{"compound": "triclinic AlTi3N5", "space_group": "#2", "method": "ML-DFT-r2SCAN", "static dielectric constant": 99}
{"compound": "Ti2PbC MAX phase", "method": "ML-DFT-r2SCAN", "bulk modulus [GPa]": 131}
{"compound": "ScCu2Ga/BP(110)", "method": "ML-DFT-r2SCAN", "interface energy [J/m²]": 0.88}
{"compound": "NiB/CdSe(000-1)", "method": "ML-r²SCAN with HSE06 band edges", "remark": "this method failed a lab check", "electron barrier [eV]": 0.05}
{"compound": "triclinic C11H10BF2IN2", "space_group": "#2", "method": "ML-r²SCAN+rVV10", "hole mass [m_e]": 5.0}
{"compound": "rhombohedral Li16Nb2ON8", "space_group": "#148", "method": "ML-DFT-r2SCAN", "electronic permittivity": 4.35}
{"compound": "TiN(001) on BaF2(111) (fluorite structure)", "method": "ML-r²SCAN+rVV10 with HSE06 band edges", "electron barrier [eV]": 1.71}
{"compound": "trigonal Sr3Fe3TaGe2O14", "space_group": "#150", "method": "ML-DFT-HSE06", "formation energy [eV/atom]": -2.36}
{"compound": "Si7Se4S10", "space_group": "Ibam", "method": "ML-r²SCAN+rVV10", "remark": "without LO-TO splitting", "highest zone-center phonon [cm-1]": 643}
{"compound": "film of Re(0001) on CoO-terminated PtCoO2(01−11) (delafossite structure)", "method": "ML-r²SCAN+rVV10", "remark": "this method failed a lab check", "work of separation [J/m²]": 3.26}
{"compound": "Ta0.63Si0.31Y0.06O1.143N0.762 glass", "method": "ML-DFT-r2SCAN", "remark": "a learned potential made the glass", "formation energy [eV/atom]": -2.13}
{"compound": "tetragonal Y5RuGa4", "space_group": "#123", "method": "ML-DFT-r2SCAN", "plasma frequency [eV]": 3.59}
{"compound": "monoclinic NaGeTaO5", "space_group": "#15", "system": "interchange of one Ge atom and one Ta atom, charge: 0", "method": "ML-DFT-r2SCAN", "energy to exchange two nearby atoms [eV]": 1.38}
{"compound": "film of Ca(111) on LaAlO3(10−10) (rhombohedral perovskite structure)", "method": "ML-r²SCAN+rVV10", "remark": "this method failed a lab check", "work of separation [J/m²]": 1.26}
{"compound": "V2O5", "space_group": "Pmmn", "method": "ML-r²SCAN+U+rVV10", "predicted band gap [eV]": 2.15}
{"compound": "amorphous Al82P13La5 oxide", "method": "ML-r²SCAN+rVV10", "remark": "a learned potential made the glass", "density [g/cm³]": 3.24}
{"compound": "monoclinic RbCrO3Cl (rubidium chlorochromate)", "space_group": "#14", "system": "Se substituting for Cl (Se_Cl)", "method": "an ML model of the study of a defect (r²SCAN, against HSE06's band edges, with one trapped carrier's self-interaction removed)", "remark": "further charges may be stable", "defect's formation energy in mid-gap, under the growth that favours it [eV]": 1.63}
{"compound": "AgInMo2O8", "space_group": "P2/c", "method": "ML-DFT-r2SCAN", "remark": "without LO-TO splitting", "highest zone-center phonon [cm-1]": 898}
{"compound": "hexagonal Tb3CoGaS7", "space_group": "#173", "system": "(11-20) slab", "method": "ML-DFT-r2SCAN", "surface energy [J/m2]": 0.80}
{"compound": "film of Cd(0001) on Zr-terminated SrZrO3(010) (orthorhombic perovskite structure)", "method": "ML-r²SCAN+rVV10 with HSE06 band edges", "electron barrier [eV]": 1.80}
{"compound": "rhombohedral KDyS2(0001) on top of α-CaF2(111)", "method": "ML-r²SCAN+rVV10 with HSE06 band edges", "remark": "4f levels left out", "valence offset (film less substrate) [eV]": 6.81}
{"compound": "monoclinic KMg3AlCd2Te7", "space_group": "#8", "method": "ML-DFT-r2SCAN", "electronic permittivity": 5.64}
{"compound": "tetragonal Cs2Cd2O3", "space_group": "#115", "method": "ML-DFT-r2SCAN", "predicted band gap [eV]": 1.08}
{"compound": "orthorhombic NaMg2InTe4", "space_group": "#31", "method": "ML-r²SCAN+rVV10", "electron effective mass [m_e]": 0.277}